Estimated by a model fitted to DFT

ML-predicted r2SCAN+rVV10 gives Y (0001) deposited on TiSi2 (111) (C49 structure) (remark: this method has passed no lab check, and failed one on pairs that react) a separation work of 3.1 J/m^2. ML-predicted r2SCAN+rVV10 predicts that the Pd16S7 (110) (I-43m)/ScPt (110) (Pm-3m) interface has an ideal work of separation (W_sep) of 3.2 J/m^2. ML-predicted r2SCAN+rVV10 gives P63/mcm Y5Si3(0001) on P-3m1 BaMg2Sb2(0001) (remark: this method failed a lab check: work of separation) an ideal work of separation (W_sep) of 2.1 J/m^2. ML-predicted r2SCAN+rVV10 gives Fe (110) deposited on SiC (110) (zinc blende structure) (remark: this method failed its lab check) a separation work of 3.9 J/m^2. ML-predicted r2SCAN+rVV10 gives the V6C5 (0001) (P3_112)/TaO2 (100) (P4_2/mnm) interface an ideal work of separation (W_sep) of 3.7 J/m^2. ML-predicted r2SCAN+rVV10 gives the ScRh3 (100) (Pm-3m)/Cu2ZnSnS4 (100) (I-4) interface (remark: this method failed a lab check: work of separation) an ideal work of separation (W_sep) of 2.9 J/m^2. ML-predicted r2SCAN+rVV10 predicts that the Ba2Nb5O9 (001) (P4/mmm)/LiGa (110) (Fd-3m) interface has an ideal work of separation (W_sep) of 1.3 J/m^2. ML-predicted r2SCAN+rVV10 gives the NiSi2 (111) (Fm-3m)/WC (10-10) (P-6m2) interface an ideal work of separation (W_sep) of 2.8 J/m^2. ML-predicted r2SCAN+rVV10 gives the MgSiAs2 (101) (I-42d)/Cu2ZnGeTe4 (001) (I-4) interface an ideal work of separation (W_sep) of 1.1 J/m^2. ML-predicted r2SCAN+rVV10 predicts that the InS (100) (Pnnm)/SrF2 (110) (Fm-3m) interface has an ideal work of separation (W_sep) of 0.5 J/m^2. ML-predicted r2SCAN+rVV10 predicts that R-3m Bi(01-12) on Cmcm CaPtO3(001) (remark: this method failed a lab check: work of separation) has an ideal work of separation (W_sep) of 1.1 J/m^2. ML-predicted r2SCAN+rVV10 predicts that the TiC (100) (Fm-3m)/CuGaO2 (01-12) (R-3m) interface (remark: this method failed a lab check: work of separation) has an ideal work of separation (W_sep) of 1.8 J/m^2. ML-predicted r2SCAN+rVV10 predicts that Cu(111) on AlN(10−10) (wurtzite structure) (remark: this method failed its lab check) has a separation work of 2.1 J/m^2. ML-predicted r2SCAN+rVV10 predicts that the NbC (100) (Fm-3m)/BN (100) (F-43m) interface (remark: this method failed a lab check: work of separation) has an ideal work of separation (W_sep) of 1.9 J/m^2. ML-predicted r2SCAN+rVV10 predicts that the Tl (0001) (P6_3/mmc)/BaF2 (111) (Fm-3m) interface (remark: this method failed a lab check: work of separation) has an ideal work of separation (W_sep) of 0.3 J/m^2. ML-predicted r2SCAN+rVV10 predicts that the PtSn (10-10) (P6_3/mmc)/CoSi2 (111) (Fm-3m) interface has an ideal work of separation (W_sep) of 1.9 J/m^2. ML-predicted r2SCAN+rVV10 predicts that Sc(0001) on Mo-ended Mo3Si(001) (A15 structure) (remark: this method has passed no lab check, and failed one on pairs that react) has a separation work of 3.6 J/m^2. ML-predicted r2SCAN+rVV10 gives the PtTe (0001) (R-3m)/HfTe3 (001) (P2_1/m) interface an ideal work of separation (W_sep) of 0.4 J/m^2. ML-predicted r2SCAN+rVV10 predicts that Pm-3m ThTe(110) on Pmmn Ag3Sn(100) has an ideal work of separation (W_sep) of 1.5 J/m^2. ML-predicted r2SCAN+rVV10 gives the Hf5Te4 (110) (I4/m)/LaRhO3 (001) (Pnma) interface (remark: this method failed a lab check: work of separation) an ideal work of separation (W_sep) of 2.1 J/m^2. ML-predicted r2SCAN+rVV10 gives P63/mmc Ti2GaN(0001) on P213 CoSi(100) an ideal work of separation (W_sep) of 4.6 J/m^2. ML-predicted r2SCAN+rVV10 predicts that Pm-3m LiTl(110) on P-4m2 AlGaAs2(112) [zincblende (110)] (remark: this method failed a lab check: work of separation) has an ideal work of separation (W_sep) of 0.9 J/m^2. ML-predicted r2SCAN+rVV10 predicts that the Ca (111) (Fm-3m)/CoSi2 (110) (Fm-3m) interface has an ideal work of separation (W_sep) of 2.7 J/m^2. ML-predicted r2SCAN+rVV10 predicts that the Zr (0001) (P6_3/mmc)/LiH (100) (Fm-3m) interface (remark: this method failed a lab check: work of separation) has an ideal work of separation (W_sep) of 1.2 J/m^2.